| crystal | symmetry | theory | Debye temperature [K] |
|---|---|---|---|
| Ba$_{6}$Bi$_{3}$O$_{2}$ | I4/mmm | ML-r2SCAN+rVV10 | 149 |